Estimates from a network trained on simulations for materials that may not exist (not simulated directly):

| formula | theory | remark | gravimetric density [g/cm3] |
|---|---|---|---|
| a-MgSiON (22.7 at.% Mg, 22.7 at.% Si, 27.9 at.% O and 26.8 at.% N) | ML-r2SCAN+rVV10 | a learned potential made the glass | 2.9 |
| amorphous Fe86Si14 | ML-r²SCAN | a learned potential made the glass | 7.2 |
| a-SiInON (25.5 at.% Si, 14.3 at.% In, 35.5 at.% O and 24.7 at.% N) | ML-r2SCAN+rVV10 | a learned potential made the glass | 4.3 |
| amorphous silicon aluminum zinc oxide (Al/(Si+Al+Zn) = 0.42, Zn/(Si+Al+Zn) = 0.08) | ML-r2SCAN+rVV10 | a learned potential made the glass | 2.7 |
| Ni-B-Fe-Si metallic glass (23 at.% B, 17 at.% Fe and 8 at.% Si, balance Ni) | ML-r²SCAN | a learned potential made the glass | 7.6 |
| a-Ga-Ti-Si-N (20 at.% Ti, 7 at.% Si and 5 at.% N, balance Ga) | ML-r²SCAN | a learned potential made the glass | 5.9 |
| amorphous Zr52Ca48 oxynitride with 8% N | ML-r2SCAN+rVV10 | a learned potential made the glass | 4.3 |
| a-Hf-Si-O (cation ratio Hf:Si = 96:4) | ML-r2SCAN+rVV10 | a learned potential made the glass | 9.3 |
| a-Se-Sb-Ge (22 at.% Sb and 12 at.% Ge, balance Se) | ML-r2SCAN+rVV10 | a learned potential made the glass | 4.8 |
| amorphous aluminum indium tin oxide (In/(Al+In+Sn) = 0.28, Sn/(Al+In+Sn) = 0.26) | ML-r2SCAN+rVV10 | a learned potential made the glass | 5.3 |
| a-SiAlZrON (26.3 at.% Si, 9.1 at.% Al, 2.7 at.% Zr, 42.7 at.% O and 19.2 at.% N) | ML-r2SCAN+rVV10 | a learned potential made the glass | 2.9 |
| Ni-Fe-B metallic glass (36 at.% Fe and 22 at.% B, balance Ni) | ML-r²SCAN | a learned potential made the glass | 7.8 |